Formula & Symmetry & Method & Resistivity times mean free path [×10⁻¹⁶ Ω m²] \\
\hline
CuTiY3 & P21/m & ML-r2SCAN meta-GGA & 39.9 \\
Fe4NbSc & F-43m & ML-r2SCAN meta-GGA & 13.7 \\
BaCa2GeAu & I4mm & ML-r2SCAN meta-GGA & 30.7 \\
MnNi2 & I4/mmm & ML-r2SCAN meta-GGA & 9.8 \\
CrNi5Pt2 & Pbam & ML-r2SCAN meta-GGA & 9.5 \\
Cu3CoCa2As2P2 & P-4m2 & ML-r2SCAN meta-GGA & 20.8 \\
SnNi4Ca2P3 & P-4m2 & ML-r2SCAN meta-GGA & 12.5 \\
Mn3Si8B48 & P2/m & ML-r2SCAN meta-GGA & 71 \\
Al4Au4Ba & I4/m & ML-r2SCAN meta-GGA & 35.9 \\
NbVHf & C2/m & ML-r2SCAN meta-GGA & 14.4 \\
Ag2Zn4N & I4/mmm & ML-r2SCAN meta-GGA & 14.8 \\
HgZnTi2 & P4/mmm & ML-r2SCAN meta-GGA & 14.3 \\
NbThTe4 & C2/m & ML-r2SCAN+rVV10 & 40.6 \\
Mn2Li3Cl8 & C2/m & ML-r2SCAN+U & 79 \\
CaGd2Si2Ni11Pb2 & Cccm & ML-r2SCAN meta-GGA & 20.8 \\
GaY3C & Pm-3m & ML-r2SCAN meta-GGA & 243 \\
NbLaSi & Pnma & ML-r2SCAN meta-GGA & 33.1 \\
AcBa3 & Fmm2 & ML-r2SCAN meta-GGA & 53.7 \\
InAuTe & F-43m & ML-r2SCAN meta-GGA & 110 \\
GaScP2 & I41/amd & ML-r2SCAN meta-GGA & 24.8 \\
MgRh3Sn2 & Cmmm & ML-r2SCAN meta-GGA & 15.9 \\
Ga4Rh3Mn & P4/mmm & ML-r2SCAN meta-GGA & 16.9 \\
Pt15OsCo16 & P4/mmm & ML-r2SCAN meta-GGA & 10.1 \\
Zn5Mg2 & C2/c & ML-r2SCAN meta-GGA & 12.7 \\